# Surrogate-model predictions for real and hypothetical materials (not simulated directly)

* Br2 In2 O4 Se1 [I4/mmm]: ML-r2SCAN+rVV10 shifted to the HSE06 gap Abbe number Vd 16.7